Surrogate-model predictions for possibly hypothetical materials (not calculations):

With ML-RPBE, we obtain for the (120) facet of Sc5Co2In4 intermetallic (Pbam) a DFT (RPBE) adsorption energy for O* of -2.53 eV.
With ML-r2SCAN meta-GGA, we obtain for the (001) facet of magnesium thulium tantalum carbide MgTm2Ta3C6 (C2/m) a ΔE_S* (r2SCAN) of -2.25 eV.
Calculations on the (111) facet of Y2CoPt6 intermetallic (Fm-3m) with ML-RPBE yield a DFT (RPBE) adsorption energy for O* of 0.24 eV.
Calculations on the (11-20) surface of Mn2In (P-3m1) with ML-BEEF-vdW, on RPBE's structures yield a H adsorption energy (BEEF-vdW) of -0.40 eV.
Calculations on the (100) facet of Sc4CBi2 (I4/mmm) with ML-r2SCAN meta-GGA yield a ΔE_N* (r2SCAN) of -2.56 eV.
Calculations on the (011) facet of indium niobium oxide InNbO4 (Cmcm) with ML-RPBE yield a DFT-RPBE COOH adsorption energy of 0.23 eV.
Calculations on the (0001) facet of calcium nickel phosphide Ca2Ni8P (P-6m2) with ML-r2SCAN meta-GGA yield a ΔE_F* (r2SCAN) of -1.91 eV.
Calculations on the (321) facet of PdZn intermetallic (Pm-3m) with ML-RPBE yield a DFT-RPBE CH3 adsorption energy of 1.17 eV.